W$_{2}$NdPrN$_{6}$ [Pc], (001) face by ML-DFT-r2SCAN (remark: 4f levels left out) => E$_{vac}$ − E$_{VBM}$ 4.97 eV
La4O4ICl3 [P4mm], (001) surface by ML-r2SCAN+rVV10 => E$_{vac}$ − E$_{VBM}$ 7.15 eV
InTaSr$_{2}$Na$_{6}$S$_{9}$ [P1], (001) face by ML-r2SCAN+rVV10 => E$_{vac}$ − E$_{VBM}$ 4.84 eV
AlFeO$_{3}$ [R3c], (11-20) face by ML-r2SCAN+rVV10 => E$_{vac}$ − E$_{VBM}$ 6.58 eV
SrAs$_{2}$S$_{4}$ [I4$_{1}$md], (112) face by ML-r2SCAN+U => E$_{vac}$ − E$_{VBM}$ 5.45 eV
N$_{2}$H$_{8}$PtBr$_{6}$ [Fm-3m], (311) face by ML-r2SCAN+rVV10 => E$_{vac}$ − E$_{VBM}$ 6.32 eV
PbAs2B2O7 [R32], (0001) surface by ML-r2SCAN+rVV10 => E$_{vac}$ − E$_{VBM}$ 5.72 eV
Rb2SnS2 [Pbcn], (100) surface by ML-r2SCAN+rVV10 => E$_{vac}$ − E$_{VBM}$ 3.73 eV
Li$_{3}$BrCl$_{2}$ [Fdd2], (010) face by ML-r2SCAN+D4 => E$_{vac}$ − E$_{VBM}$ 7.38 eV
Tb$_{2}$Si$_{2}$O$_{7}$ (terbium pyrosilicate) [C2/m], (10-1) face by ML-DFT-r2SCAN (remark: 4f levels left out) => E$_{vac}$ − E$_{VBM}$ 6.72 eV
Sc$_{6}$La$_{4}$O$_{15}$ [C2/c], (001) face by ML-DFT-r2SCAN => E$_{vac}$ − E$_{VBM}$ 5.49 eV
HgKAsO$_{4}$ [I-4], (001) face by ML-DFT-r2SCAN => E$_{vac}$ − E$_{VBM}$ 6.29 eV
Zr$_{3}$Na$_{2}$Sb$_{2}$O$_{12}$ [P-1], (0001) face by ML-r2SCAN+rVV10 => E$_{vac}$ − E$_{VBM}$ 6.36 eV
Mg$_{2}$Si$_{5}$N$_{8}$ [Cc], (33-1) face by ML-DFT-r2SCAN => E$_{vac}$ − E$_{VBM}$ 5.02 eV
BeCd2GeSbP5 [Cm], (71-2) surface by ML-DFT-r2SCAN => E$_{vac}$ − E$_{VBM}$ 5.26 eV
H6 Ir1 K1 Rb2 [No. 225], (331)-oriented surface by ML-DFT-r2SCAN => E$_{vac}$ − E$_{VBM}$ 3.49 eV